Machine-learning estimates, not calculations

According to ML-predicted HSE06, substitutional C on the As site next to Ga at a site normally held by As in zinc-blende AlAs (space group F-43m) has a binding energy (positive if they attract) (C_As(-1) + Ga_As(+1) → C_As–Ga_As(0)) of 0.61 eV.
At the estimated HSE06 level, Sn occupying one Si site as a nearest neighbour of the Pd_Si substitutional defect in diamond cubic Si (space group Fd-3m) shows an association energy for Pd_Si(+1) + Sn_Si(0) → Pd_Si–Sn_Si(+1) of 0.24 eV.
According to ML-predicted HSE06, a complex of Ag in place of one B atom and Be substituting for B in h-BN (space group P63/mmc) has a complex binding energy, Ag_B(+1) + Be_B(0) → Ag_B–Be_B(+1) of 1.53 eV.
At the ML-estimated HSE06 level, the K_i defect and the F-on-O substitution side by side in monoclinic ZrO2 (space group P21/c) shows a Fermi-level-dependent binding energy at mid-gap of -0.11 eV.
According to estimated HSE06, P replacing a Si atom paired with Re substituting for Si in β-Si3N4 has a binding energy when E_F lies at the valence band's top of -1.18 eV.
According to ML-estimated HSE06, the In_Al-Co_i pair in α-Al2O3 has a complex binding energy, In_Al(-2) + Co_i(-1) → In_Al–Co_i(-3) of 0.57 eV.
According to surrogate HSE06, Mo at a Sr site paired with an Y_Sr substitution in antiferrodistortive SrTiO3 has a binding energy (positive if they attract) (Fermi level at the conduction band's bottom) of 0 eV.
According to surrogate HSE06, the S_Ge-Cr_i pair in diamond-cubic Ge has a binding energy for S_Ge(+1) + Cr_i(+1) → S_Ge–Cr_i(+2) of 0.95 eV.
At the ML-estimated HSE06 level, Mn substituting for Zn next to a Si atom occupying a Ga site in InGaZnO4 (space group P2/m) (an ordered alloy) shows an association energy for Mn_Zn(+1) + Si_Ga(+1) → Mn_Zn–Si_Ga(+2) of -0.21 eV.
At the surrogate HSE06 level, Cl on O's site next to interstitial Mn in wurtzite ZnO shows a fixed-charge binding energy for Cl_O(+1) + Mn_i(0) → Cl_O–Mn_i(+1) of -0.12 eV.
At the ML-predicted HSE06 level, In on Si's site next to interstitial C in 4H-SiC shows a fixed-charge binding energy for In_Si(-1) + C_i(-1) → In_Si–C_i(-2) of -0.28 eV.
According to estimated HSE06, Na occupying one Hf site immediately neighbouring the Zr-on-Hf substitution in monoclinic HfO2 (space group P21/c) has a neutral binding energy of 0 eV.
At the ML-predicted HSE06 level, interstitial H and the Co_i defect side by side in ZrSiO4 (space group I41/amd) shows a complex binding energy for total charge 0 of 1.02 eV.
At the estimated HSE06 level, a Cl atom occupying an O site paired with a V_O vacancy in ceria (CeO2) shows a binding energy of the neutral pair of 0.3 eV.
At the estimated HSE06 level, Zn on Ga's site next to interstitial N in zinc-blende GaP shows an energy released by the reaction Zn_Ga(-1) + N_i(+1) → Zn_Ga–N_i(0) of 0.74 eV.
According to estimated HSE06, one Ta atom in place of a host Ga atom with substitutional Hf on the Ga site as its nearest neighbour in alpha-GaN has a binding energy (positive if they attract) (Hf_Ga(+1) + Ta_Ga(+2) → Hf_Ga–Ta_Ga(+3)) of -0.8 eV.
According to ML-estimated HSE06, substitutional K on the Ga sublattice paired with a S_O substitution in β-Ga2O3 has a binding energy for K_Ga(-1) + S_O(+4) → K_Ga–S_O(+3) of 3.77 eV.
At the estimated HSE06 level, the N interstitial adjacent to interstitial Li in zinc-blende InP (space group F-43m) shows a charge-neutral pair binding energy of 1.33 eV.
According to ML-HSE06, a nearest-neighbor pair of a Cu interstitial and a Cl_O substitution in Si2N2O (space group Cmc21) has a binding energy (positive if they attract) (between neutral defects) of 2.85 eV.
According to surrogate HSE06, the Mg_W-Re_W pair in 2H-WS2 has a complex binding energy, Mg_W(-1) + Re_W(+1) → Mg_W–Re_W(0) of 0.77 eV.
At the ML-predicted HSE06 level, a Fe interstitial beside W at a Sn site in rutile SnO2 (space group P42/mnm) shows a binding energy (positive if they attract) (Fermi level at mid-gap) of -1.14 eV.
According to ML-HSE06, Ba on La's site next to Mg on La's site in hexagonal La2O3 has a neutral complex dissociation energy of 0.89 eV.
According to surrogate HSE06, the Zr_Mg-Fe_i pair in MgO (space group Fm-3m) has a binding energy of the pair in charge state 0 of 0.71 eV.
According to ML-estimated HSE06, the As_La-N_O pair in rhombohedral LaAlO3 (space group R-3c) has a stabilization energy of the pair in As_La(+2) + N_O(-1) → As_La–N_O(+1) of 1.45 eV.
At the ML-HSE06 level, the W_Ge-V_Ge complex in argutite (GeO2) shows a reaction energy gain for W_Ge(+2) + v_Ge(-2) → W_Ge–v_Ge(0) of 2.88 eV.
According to ML-estimated HSE06, a Ni atom at an interstitial site beside a C interstitial in bulk 2H-WSe2 has an equilibrium binding energy at mid-gap of 0.37 eV.
At the surrogate HSE06 level, bromine substituting for oxygen next to rhenium substituting for silicon in hafnon, HfSiO4 shows a complex binding energy for total charge -3 of 1.09 eV.
According to surrogate HSE06, interstitial H beside Al on the Si site in alpha-quartz SiO2 (space group P3221) has a binding energy (positive if they attract) (Al_Si(-1) + H_i(-1) → Al_Si–H_i(-2)) of -0.9 eV.
At the ML-HSE06 hybrid DFT level, a vacancy of S next to interstitial vanadium (V, which isn't a vacancy) in 2H-MoS2 (space group P63/mmc) shows a binding energy (positive if they attract) (Fermi level at the conduction band's bottom) of 2.13 eV.
According to surrogate HSE06, the P_Ge-Pd_Ge pair in zinc-blende SiGe (space group F-43m) (an ordered alloy) has a Fermi-level-dependent binding energy at the valence band's top of 0.06 eV.
At the ML-estimated HSE06 level, the nearest-neighbour configuration of a single Mn atom replacing Zr and an empty Zr lattice site in HfZrO4 (space group Pc) (an ordered alloy) shows a fixed-charge binding energy (q = -5) of -0.25 eV.
According to surrogate HSE06, Al on the Sn sublattice paired with the Nb-on-Sn substitution at nearest-neighbour distance in α-SnO (space group P4/nmm) has a pair binding energy for a Fermi level at the conduction band's bottom of 0.28 eV.